Approximate values from a learned model for possibly hypothetical materials (not calculations):

an ML model of a dielectric-dependent hybrid with spin–orbit coupling gives the Sr0.5Pb0.5Ti0.75Ge0.25O3–LaAlO3 heterointerface, (001) orientation, at the in-plane lattice constant of LaGaO3 (remark: this method failed a lab check) a conduction band offset of LaAlO3 with respect to Sr0.5Pb0.5Ti0.75Ge0.25O3 of 1.75 eV.
an ML model of a dielectric-dependent hybrid with spin–orbit coupling predicts that the β-Al0.75Ga1.25O3–β-Al1.5Ga0.5O3 heterointerface, (001) orientation, at the in-plane lattice constant of β-Ga2O3 (remark: this method failed a lab check) has a conduction band offset of β-Al1.5Ga0.5O3 with respect to β-Al0.75Ga1.25O3 of 0.64 eV.